# Predictions of a model fitted to DFT for real and hypothetical materials (not calculations)

With ML-r²SCAN, we obtain for LiMnGa3Se3S3 (#2) a CBM effective mass of 0.56 mₑ.
With ML-r²SCAN+rVV10, we obtain for Sn2H3CPO3Cl2 (#2) a CBM effective mass of 1.28 mₑ.
With ML-r²SCAN, we obtain for CaGeP2 (I-42d) a CBM effective mass of 0.69 mₑ.
With ML-r²SCAN+rVV10, we obtain for RbKIn2Cl8 (#82) a CBM effective mass of 0.62 mₑ.